Values estimated by a neural network for known or invented materials (not simulated directly)

ML-r2SCAN on a learned potential's paths run on YGa3N4 (space group Pmn2_1), Ga_i diffusion, ion charge: 2, path: the easiest finished: migration barrier = 0.8 eV
ML-r²SCAN run on zinc carbodiimide (space group I-4m2) finished: electronic permittivity by r2SCAN = 3.6
ML-r²SCAN run on tribarium tungstate (space group R-3), (01-12)-oriented surface, from the bulk band edges finished: ionization potential = 4.0 eV
ML-HSE06 with spin–orbit coupling run on InxGa1−xAs (x = 0.125)/Al0.5Ga0.5As0.875Sb0.125 heterojunction, (001) orientation, at the in-plane lattice constant of GaAs (remark: this method failed a lab check) finished: hole barrier from the first layer into the second = 0.1 eV
ML-r2SCAN with HSE06 band edges run on Ni3Ga/AlSb(110) metal-semiconductor junction (remark: this method failed a lab check) finished: electron barrier = 0.9 eV
ML-r2SCAN+rVV10 with HSE06 band edges run on Na(110) on Nb2O5(100) (B-type pentoxide structure) finished: electron barrier = 0.2 eV
ML-r²SCAN run on Sc4ZrV2Fe8 (space group I4_1/a), (001)-oriented surface finished: work function = 3.4 eV
ML-r2SCAN+rVV10 run on amorphous Sc–H (77 at.% Sc and 23 at.% H, mass density 2.136 g cm⁻³) (remark: a learned potential made the glass) finished: formation energy = -0.2 eV/atom
ML-HSE06 with spin-orbit coupling where it matters, over all directions run on VGa4FeRh2O13 (space group Cmcm) finished: mean electron effective mass = 5 electron masses
an ML model of a learned potential run on amorphous Ge–Si–Te–Se (7 at.% Ge, 4 at.% Si, 14 at.% Te and 75 at.% Se) finished: density = 4.2 g/cm³
ML-r2SCAN+rVV10 with HSE06 band edges run on Sr(111) on C(111) (diamond structure) finished: electron barrier = 3.6 eV
ML-r2SCAN+rVV10 run on Cs2CaThS4 (space group P2/m) finished: mean electron effective mass = 0.6 electron masses
ML-r²SCAN run on Na2LiF3 (space group Immm) finished: mean electron effective mass = 0.6 electron masses
ML-r2SCAN+rVV10 run on Sb (space group R-3m), dilute Mg solute finished: heat of solution from its element = 0.0 eV
ML-r2SCAN with HSE06 band edges run on Na2HP3O9 (space group P-1), N on O's site, in the growth that favours it most (remark: further charges may be stable) finished: formation energy with Fermi level in mid gap = 1.9 eV
ML-r2SCAN+rVV10 with HSE06 band edges run on La2SiO5(10-1) (P2_1/c) covered by Re(10-10) (P6_3/mmc) (remark: this method failed a lab check) finished: electron barrier = 2.5 eV
ML-r2SCAN+rVV10 run on Au(001) coating on Ti-terminated Ti2AlN(0001) (remark: this method failed a lab check) finished: work of separation = 4.6 J/m²
ML-r²SCAN run on bcc elemental tantalum, dilute Ag dopant finished: heat of solution from its element = 1.0 eV
ML-r2SCAN with HSE06 band edges run on Au2Bi/ZnO(000-1) metal-semiconductor junction (remark: this method failed a lab check) finished: electron barrier = 0.5 eV
ML-r²SCAN run on La2NiIr4Si3 (space group P-4m2) finished: formation energy = -1.0 eV per atom
ML-r²SCAN run on amorphous SiO2/HfO2 interface modified by an oxide layer of 75 at.% Mg and 25 at.% Li on a cation basis (remark: a learned potential made the glass; this method failed a lab check; the HfO2 is largely crystalline) finished: threshold shift = -0.53 V
ML-r2SCAN with HSE06 band edges run on VPt2 on BP(001) (remark: this method failed a lab check) finished: electron barrier = 1.3 eV
ML-r2SCAN+rVV10 run on Mg2Tl2Se5 bilayer (remark: this method failed a lab check) finished: work of separation = 0.28 J/m²
ML-HSE run on YMoN3 (space group C2/c), (110)-oriented surface, from the bulk band edges finished: ionization potential = 6.3 eV